Learned estimates of DFT results for known or invented materials (not calculations).

When the (10-10) surface of NaCaTa2O4F (P-6c2) (from the bulk band edges) is calculated with ML-DFT-r2SCAN, the VBM depth below vacuum is 3.7 eV.

When Al5CuIn6 (P-6m2) is calculated with ML-DFT-r2SCAN, the formation energy per atom is 0.1 eV/atom.

When a neutral vacant gallium site in orthorhombic CaAuGaAl (Amm2, no. 38) (μ_Ga at the Ga-rich limit) is calculated with ML-DFT-r2SCAN, the defect formation energy is 1.6 eV.

When a neutral vacant strontium site in monoclinic Dy2Sr2O5 (C2/c, no. 15) (μ_Sr at the Sr-rich limit) is calculated with ML-r²SCAN+U, the defect formation energy is 8.4 eV.

When the MgSe2(100) [Pa-3]/BaTiO3(210) [P4mm] interface is calculated with ML-r²SCAN+rVV10 with HSE06 band edges, the VBM of MgSe2 relative to BaTiO3 is 2.0 eV.

We ran ML-r²SCAN with HSE06 band edges on Hf5Si3 on a Si(111) substrate, with As segregated at the interface (remark: this method failed a lab check) and found that its electron injection barrier is 0.4 eV.

We ran ML-r²SCAN+U on orthorhombic Cu3OCl (Cmme, no. 67) (temperature: 300 K) and found that its lattice thermal conductivity without isotope scattering is 1.3 W/m-K.

When Ag3Bi4S8 (C2/m) is calculated with ML-DFT-r2SCAN, the formation energy per atom is -0.3 eV/atom.

When amorphous Sb25Te53Ga22 is calculated with an ML model of a learned potential, the volumetric mass density is 5.6 g cm⁻³.

We ran ML-DFT-r2SCAN on crystalline ScAlC2 on amorphous HfO2 with 7 O/nm² between them (remark: a learned potential made the glass) and found that its work of separation with slabs frozen at the interface geometry is 3.3 J m-2.

When ZrO2 with a Ru3Be overlayer is calculated with ML-DFT-r2SCAN (remark: a learned potential made the glass; this method failed a lab check), the effective work function is 4.4 eV.

When a stack of two Li2TeO3 monolayers is calculated with ML-r²SCAN+rVV10 (remark: this method failed a lab check), the W_sep is 0.27 J m-2.